A machine-learned model estimated all of the following values to approximate the stated functional; they are not calculations or measurements. Some random noise has been added.

[ML-estimated HSE06] The neutral complex binding energy for a complex of substitutional Sn on the Si site and Cu on the Si sublattice at nearest-neighbour separation in silicon is 0.58 eV.
Next is interstitial vanadium and a single La atom replacing Ge in adjacent positions in the SiGe, ordered as zinc blende (the real alloy is random) lattice, where ML-estimated HSE06 puts the binding energy (drop in energy from two distant neutral defects to one neutral pair) at 2.33 eV.
At the ML-estimated HSE06 level, the neutral complex binding energy for Au at an interstitial site adjacent to substitutional Be on the Si site in SiGe, ordered as zinc blende (the real alloy is random) is 1.2 eV.
We report the ML-estimated HSE06 association energy (energy released on pairing, with all species neutral) for the nearest-neighbour pair of substitutional vanadium on the Ge site and the Nb-on-Ge substitution in germanium as 0.9 eV.
The predicted interstitial detachment energy (cost of moving the added interstitial far from the cluster, all species neutral) for an interstitial Na atom trapped by the AlV cluster in silicon, using ML-estimated HSE06, is 1.86 eV.
Our ML-estimated HSE06 estimate of the association energy (energy released on pairing, with all species neutral) for the 1NN complex of a single H interstitial with a single Pt atom replacing Ge in SiGe, ordered as zinc blende (the real alloy is random) is about 2.45 eV.
Entry for the nearest-neighbour pair of Al at an interstitial site and substitutional Cl in silicon: ML-estimated HSE06 binding energy (neutral pair relative to its separate neutral parts, positive if bound) = 3.3 eV.
The interstitial trapping energy that ML-estimated HSE06 assigns to a vacant site bordered by three Ga in substitutional positions in germanium with the vanadium interstitial attached (remark: all defects neutral) is 2.3 eV.
With exchange and correlation described by ML-estimated HSE06, the pair binding energy (neutral charge states, negative if unbound) for W substituting for Si and interstitial Ni side by side in Si is 3.07 eV.
We report the ML-estimated HSE06 neutral-pair binding energy (positive when the pair is more stable than its separate neutral parts) for the nearest-neighbour configuration of Te substituting for Si and an interstitial Mn atom in Si as 0.2 eV.
Q: What is the ML-estimated HSE06 binding energy for an interstitial H atom and Pt substituting for Si in adjacent positions in the SiGe, ordered as zinc blende (the real alloy is random) lattice (remark: all defects neutral)? A: 2.1 eV.
For the pair binding energy of the first-neighbour pair formed by Ca on the Ge sublattice and O at a site normally held by Si in SiGe, ordered as zinc blende (the real alloy is random) (remark: all defects neutral), ML-estimated HSE06 yields 4.04 eV.
The value we adopt for the ML-estimated HSE06 defect-pair binding energy of a defect pair in SiGe with one Re atom in place of a host Ge atom next to a single Be atom replacing Ge (remark: all defects neutral) is 0.59 eV.
The defect-pair binding energy (all species neutral, positive for attraction) that ML-estimated HSE06 assigns to a defect pair in silicon with a substitutional Be atom next to W occupying one Si site is 0.62 eV.
Using ML-estimated HSE06, we find that the binding energy (drop in energy from two distant neutral defects to one neutral pair) for the nearest-neighbour configuration of interstitial Nb and Na at an interstitial site in germanium is 0.9 eV.
In the ML-estimated HSE06 description of silicon containing interstitial B attached to the vacancy-dopant cluster Sb4V, the trap binding energy (last interstitial only, all species neutral, positive if trapped) is about 3.5 eV.
